Please note that all values here are machine-learned estimates of the indicated method's results, not actual calculations or measurements. Some random noise has been added.

[estimated r2SCAN] The dopant segregation energy (positive if the dopant prefers the semiconductor interior to every interface site) for Bi on a host lattice site at the plane of contact between Ti5Si3 (Mn5Si3 type) and SiGe(001) (remark: an idealized interface) is about -1.32 eV.
In the estimated r2SCAN description of an interface holding 0.25 ML of O between Cr(110) and Pb-ended tetragonal perovskite-type PbTiO3(100) (remark: not checked against measurements), the film-substrate work of separation (including relaxation, with the impurity remaining on the surface where it is more stable) is 0.7 J/m².
The estimated r2SCAN value of the relaxed adhesion energy (work per area to split the interface, minimized over which surface keeps the impurity) for an overlayer of Na(110) on baddeleyite-type ZrO2(111) with N at a coverage of 1.75 ML at the buried interface (remark: not checked against measurements) is about 0.8 J/m2.
Question: For Hf4CuSi4 on Si(110) with substitutional Te on the Si site at the interface (remark: an idealized interface), what is the interfacial segregation energy in estimated r2SCAN? Answer: -2.7 eV.
Checked the estimated r2SCAN dopant segregation energy (best interface site relative to the semiconductor interior, negative if the interface is preferred) for Fe at an interstitial site at the boundary between Ge(001) and a film of Ni2Si (remark: an idealized interface) and got about -2.86 eV.
System: the nearest-neighbour configuration of a single Nb interstitial and Co occupying one Sc site in bixbyite Sc2O3 (remark: all defects neutral); functional: estimated HSE06; defect-pair binding energy: 4.1 eV.
The neutral complex binding energy that estimated HSE06 assigns to Cr at a site normally held by Zn directly beside a vacant Zn site in zinc-blende ZnTe is 1.8 eV.
The interface segregation energy that estimated r2SCAN assigns to the WSi2/Si(001) interface with interstitial Fe (remark: an idealized interface) is -1.7 eV.
In this work, the binding energy for the nearest-neighbour configuration of Li occupying one Ge site and the As_O substitutional defect in quartz-type GeO2 (remark: all defects neutral) at the estimated HSE06 level is 7.8 eV.
The work of separation after relaxation that estimated r2SCAN+rVV10 assigns to Cu(111) on molybdite-type MoO3(100) with B impurities at 4.6e14 cm⁻² trapped beneath the film (remark: this method failed a lab check: a work of adhesion's change between two substrates) is 1.4 J/m2.
The estimated HSE06 prediction for the interstitial trapping energy (energy before capture minus energy after, neutral charge states throughout) of Ag at an interstitial site attached to a cluster of four Al substituted next to a vacancy in Si is 2.56 eV.
Going by estimated HSE06, the trap binding energy (last interstitial only, all species neutral, positive if trapped) for the Ni_i defect trapped by a dopant-vacancy complex of composition Mg4V in silicon should be about 1.5 eV.
